Machine-learning estimates, not calculations

Calculations on cubic TmAu (110) deposited on tetragonal Mo5Si3 (101) with ML-predicted r2SCAN+rVV10 yield a work of separation per unit area of 3.1 J/m².

With ML-predicted r2SCAN+rVV10, we obtain for the Os (0001)/Nb2C (0001) interface (remark: this method has passed no lab check, and failed one on pairs that react) an interface separation energy of 6 J/m².

Calculations on cubic HgF2 (110) deposited on orthorhombic perovskite BaTiO3 (010) with ML-predicted r2SCAN+rVV10 yield a work of separation per unit area of 2.2 J/m².

With ML-predicted r2SCAN+rVV10, we obtain for hexagonal Re (10-10) deposited on monoclinic Sr2Ru3O10 (100) a work of separation per unit area of 2.5 J/m².

With ML-predicted r2SCAN+rVV10, we obtain for tetragonal Zr3Te (101) deposited on trigonal MgBr2 (0001) (remark: this method failed a lab check: work of separation) a work of separation per unit area of 0.4 J/m².

Calculations on P-62m Pd2Si(10-10) on I4/m Nb5Se4(110) with ML-predicted r2SCAN+rVV10 yield a work of separation per unit area of 1.7 J/m².

Calculations on Fd-3m Bi2Ir2O7(100) on Pm-3n Mo3Ga(110) with ML-predicted r2SCAN+rVV10 yield a work of separation per unit area of 3.8 J/m².

Calculations on Cu3Au-type HfIr3 (100) deposited on tetragonal ZnP2 (001) with ML-predicted r2SCAN+rVV10 (remark: this method failed a lab check: work of separation) yield a work of separation per unit area of 3 J/m².

With ML-predicted r2SCAN+rVV10, we obtain for cubic Co2MnSi (111) deposited on orthorhombic Nb5B6 (010) a work of separation per unit area of 5.1 J/m².

Calculations on cubic BP (110) deposited on orthorhombic Ca2SnO4 (010) with ML-predicted r2SCAN+rVV10 yield a work of separation per unit area of 2.1 J/m².

With ML-predicted r2SCAN+rVV10, we obtain for the Al (111)/Sc-ended ScB2 (11−21) interface (remark: this method has passed no lab check, and failed one on pairs that react) an interface separation energy of 2 J/m².

Calculations on CuAu-I-type MnPt (101) deposited on orthorhombic Hf3AlN (001) with ML-predicted r2SCAN+rVV10 yield a work of separation per unit area of 3.5 J/m².

Calculations on hexagonal TaB2 (10-12) deposited on rhombohedral RbLaS2 (10-14) with ML-predicted r2SCAN+rVV10 (remark: this method failed a lab check: work of separation) yield a work of separation per unit area of 1.5 J/m².

Calculations on hexagonal C (0001) deposited on hexagonal NiAs (10-10) with ML-predicted r2SCAN+rVV10 yield a work of separation per unit area of 0.3 J/m².

With ML-predicted r2SCAN+rVV10, we obtain for Cu3Au-type NbIr3 (111) deposited on cubic HgF2 (110) (remark: this method failed a lab check: work of separation) a work of separation per unit area of 2.8 J/m².

Calculations on hexagonal TaS2 (0001) deposited on P-Ti3AlC (111) with ML-predicted r2SCAN+rVV10 yield a work of separation per unit area of 2.7 J/m².

Calculations on monoclinic Ni3Sn4 (20-1) deposited on face-centered cubic Al (100) with ML-predicted r2SCAN+rVV10 yield a work of separation per unit area of 2.2 J/m².

With ML-predicted r2SCAN+rVV10, we obtain for Fm-3m HfB12(111) on P63/mmc Ru(10-11) a work of separation per unit area of 5.8 J/m².

Calculations on hexagonal Nb4AlC3 (0001) deposited on rhombohedral CrBr3 (0001) with ML-predicted r2SCAN+rVV10 (remark: this method failed a lab check: work of separation) yield a work of separation per unit area of 0.7 J/m².

Calculations on Pm-3m PrCd(100) on Pm-3n Nb3Sn(111) with ML-predicted r2SCAN+rVV10 yield a work of separation per unit area of 2.7 J/m².

With ML-predicted r2SCAN+rVV10, we obtain for tetragonal Nb3Si2 (110) deposited on face-centered cubic Al (100) a work of separation per unit area of 3.3 J/m².

Calculations on cubic Cu3NbSe4 (110) deposited on cubic perovskite KTaO3 (110) with ML-predicted r2SCAN+rVV10 yield a work of separation per unit area of 0.9 J/m².

Calculations on hexagonal ScB2 (11-20) deposited on hexagonal TaB2 (10-11) with ML-predicted r2SCAN+rVV10 yield a work of separation per unit area of 3 J/m².

With ML-predicted r2SCAN+rVV10, we obtain for hexagonal Zr (0001) deposited on L12 Ni3Si (111) a work of separation per unit area of 4.5 J/m².